Q: What does ML-r2SCAN give for a (010)-oriented monoclinic Ba$_{6}$Te$_{2}$Se surface (C2/m)?
A: The work function Φ is 2.28 eV.

Task: estimate the ML-DD-RSH-CAM result for the S vacancy in rhombohedral ordered SrTe$_{0.5}$S$_{0.5}$ (R$\bar{3}$m) (remark: further charges may be stable).
Answer: donor level (0/+) above E$_{v}$ 2.36 eV

Q: What does ML-r2SCAN give for crystalline AuW on amorphous HfO2 (remark: a learned potential made the glass; this method failed a lab check)?
A: The gate electrode EWF is 4.37 eV.

Q: What does ML-r2SCAN give for orthorhombic KSc$_{2}$F$_{7}$ (Cmmm)?
A: The hole effective mass m$_{p}$* is 6.5 mₑ.